Output of a DFT surrogate for real and hypothetical materials

compound  symmetry  theory  remark  result
VFeCo$_4$Sn$_2$  R$\bar{3}$m, no. 166  ML-DFT (r2SCAN)  -  C$_{33}$ 327 GPa
La2Cu3Si2  C2/m  ML-DFT (r2SCAN)  -  resistivity–mean free path product along the best axis 15 ×10⁻¹⁶ Ω m²
Rb$_2$ThAt$_6$  Fm$\bar{3}$m, no. 225  ML-r²SCAN shifted to the HSE06 gap+SOC  -  ideal PCE at 0.5 μm absorber thickness (direct transitions only) 8 %
Hf2NbAu  P4/mmm  ML-DFT (r2SCAN)  -  plasmonic FOM (−Re ε/Im ε) at 633 nm 0.2
Ba (110)/rutile-type OsO$_2$ (110) interface  -  ML-r²SCAN+rVV10  this method failed a lab check  adhesion work (no more than twice the surface energy of the metal) 0.9 J/m²
BaRa$_2$SbN  P6$_3$/mmc, no. 194  ML-r²SCAN+rVV10  -  hole effective mass in the ab plane 0.6 mₑ
BaInCu3  I4mm  ML-DFT (r2SCAN)  -  cohesive energy of the solid 3.3 eV/atom
TbHg (110) [Pm$\bar{3}$m]/LaMg (100) [Pm$\bar{3}$m] junction  -  ML-r²SCAN+rVV10  -  work function difference (TbHg minus LaMg) 1.0 eV